Crystal & Symmetry & Functional & Remark & Estimated VBM–CBM gap [eV] \\
\hline
triclinic C$_{11}$H$_{10}$N$_2$Se$_2$Ta$_2$ & P$\bar{1}$, #2 & ML-HSE06 hybrid DFT & - & 2.5 \\
Ce2CuIrAs2O2 & P-4m2 & ML-HSE06 hybrid DFT & - & 0.0 \\
PuTh2O6 & Immm & ML-HSE06 hybrid DFT & - & 3.1 \\
rhombohedral KLiIn$_2$Te$_4$ & R$\bar{3}$m, #166 & ML-GW (G₀W₀@HSE06) & - & 1.3 \\
orthorhombic RuI$_2$Cl & Amm2, #38 & ML-HSE06 hybrid DFT & - & 0.8 \\
monoclinic TaNb$_3$N & P2/m, #10 & ML-HSE06 hybrid DFT & - & 0.0 \\
tetragonal In$_2$CrO$_6$ & P4$_2$/mnm, #136 & ML-HSE06 hybrid DFT & - & 1.1 \\
rhombohedral LaAsO$_4$ & R3m, #160 & ML-HSE06 hybrid DFT & - & 6.1 \\
trigonal SnBi$_4$Se$_7$ & P$\bar{3}$m1, #164 & ML-HSE06 hybrid DFT & - & 0.7 \\
tetragonal Ba$_6$Li$_9$Lu$_5$Al$_6$O$_{30}$ & P4/mmm, #123 & ML-HSE06 hybrid DFT & - & 2.0 \\
cubic Tl$_2$MgCoF$_6$ & Fm$\bar{3}$m, #225 & ML-HSE06 hybrid DFT & - & 4.8 \\
monoclinic K$_5$Al$_2$In$_3$F$_{20}$ & C2/c, #15 & ML-HSE06 hybrid DFT & - & 7.2 \\
monoclinic Te$_9$H$_{18}$RuC$_6$I$_9$ & P2$_1$, #4 & ML-HSE06 hybrid DFT & - & 1.2 \\
tetragonal SnHg$_3$Cl$_3$ & P4/mmm, #123 & ML-HSEsol & - & 0.0 \\
orthorhombic RbZnInAs$_2$ & Pnma, #62 & an ML model of an optimally tuned hybrid with spin-orbit coupling & - & 0.8 \\
triclinic La$_6$MgO$_4$(VO$_4$)$_4$ & P$\bar{1}$, #2 & ML-HSE06 hybrid DFT & - & 4.6 \\
trigonal Rb$_3$GaSb$_2$O$_6$ & P$\bar{3}$m1, #164 & ML-HSE06 hybrid DFT & - & 3.6 \\
rhombohedral LiSbTeO$_6$ & R3, #146 & an ML model of an optimally tuned hybrid with spin-orbit coupling & - & 4.5 \\
triclinic C9H6DyN3O7 & P-1, #2 & ML-HSE06 hybrid DFT & 4f levels left out & 3.8 \\
Cd2(NO3)Br & Pnma & ML-HSE06 hybrid DFT & - & 4.0 \\
monoclinic Ba$_3$Mg$_{21}$BeZn$_7$Se$_{32}$ & P2$_1$/c, #14 & ML-HSE06 with spin-orbit coupling & - & 3.0 \\
tetragonal Ba$_3$CoO$_5$ & I4/mcm, #140 & ML-HSE06 hybrid DFT & - & 2.1 \\
YZr5Sc4C4S3N3 & P1 & ML-HSE06 hybrid DFT & - & 0.0 \\
trigonal AlV$_2$Te$_2$Se$_2$ & P3m1, #156 & ML-HSE06 hybrid DFT & - & 0.8 \\